{"compound": "AuGd3S7Si (10-10) surface", "space_group": "#173", "system": "from the bulk band edges", "method": "ML-HSE06", "IP [eV]": 6.26}
{"compound": "O28Si8TcY7 (111) surface", "space_group": "#1", "system": "from the bulk band edges", "method": "ML-HSE06", "IP [eV]": 5.92}
{"compound": "Gd2MnO6", "space_group": "P212121", "system": "(001) surface, from the bulk band edges", "method": "ML-r²SCAN", "IP [eV]": 6.40}
{"compound": "Ra2TiOF6", "space_group": "Cc", "system": "(010) surface, from the bulk band edges", "method": "ML-HSE06", "IP [eV]": 8.55}
{"compound": "ScMoSbO6", "space_group": "P-4", "system": "(001) surface, from the bulk band edges", "method": "ML-HSE06", "IP [eV]": 7.18}
{"compound": "AlCs2F6K (100) surface", "space_group": "#225", "system": "from the bulk band edges", "method": "ML-r2SCAN+U", "IP [eV]": 6.88}
{"compound": "strontium magnesium tungstate (10-1) surface", "space_group": "#12", "system": "from the bulk band edges", "method": "ML-HSE06", "IP [eV]": 7.32}
{"compound": "strontium sulfide (111) surface", "space_group": "#225", "system": "from the bulk band edges", "method": "ML-r2SCAN+rVV10", "IP [eV]": 3.94}